Estimates from a network trained on simulations for possibly hypothetical materials:

crystal & space group & case & method & remark & result \\
\hline
Li3LaY2Se6 & C2/m & - & ML-DFT (r2SCAN) & - & bulk modulus 41 GPa \\
Ir₃W & #187 & - & ML-DFT (r2SCAN) & - & resistivity at 300 K 15 μΩ cm \\
Pm-3n Nb3Ge(110) on Fm-3m Li2Te(110), fit 2 & - & - & ML-r2SCAN+rVV10 & this method failed a lab check & work of separation 1.4 J/m² \\
Sc₂O₃ & #12 & Li interstitial defect (Liᵢ), defect formation energy minimized over growth conditions & ML-r2SCAN with HSE06 band edges & further charges may be stable & formation energy with Fermi level in mid gap -0.5 eV \\
C2/c Ta6S(10-1) on R-3c NdAlO3(01-12), fit 2 & - & - & ML-r2SCAN+rVV10 with HSE06 band edges & this method failed a lab check; 4f levels left out & electron barrier 2.0 eV \\
Hf₁₄.₉La₈Zr₆.₆Ge₅.₂O₆₅.₃ glass & - & - & ML-r2SCAN+rVV10 & a learned potential made the glass & density 7.2 g/cm³ \\
Al₁₁CoLa & #12 & - & ML-DFT (r2SCAN) & - & bulk modulus 93 GPa \\
YH₂ contact to AlN(000-1) & - & - & ML-DFT (r2SCAN) & - & interface energy 1.6 J/m² \\